Surrogate-model predictions

## hexagonal Sc5Ge3(0001) on a tetragonal MnGa(001) substrate
ML-estimated r²SCAN+rVV10 results
work of separation: 2.8 J m⁻²

## rhombohedral MoB2(01-12) on a hexagonal WC(10-10) substrate
ML-estimated r²SCAN+rVV10 results
work of separation: 4 J m⁻²

## CoAl(110)/fluorite-structured BaF2(111) stack
ML-estimated r²SCAN+rVV10 results
remark: this method failed a lab check: a work of adhesion's change between two substrates
work of separation: 0.6 J m⁻²

## tetragonal TaRu(101) on a trigonal TiS2(0001) substrate
ML-estimated r²SCAN+rVV10 results
remark: this method failed a lab check: work of separation
work of separation: 2.5 J m⁻²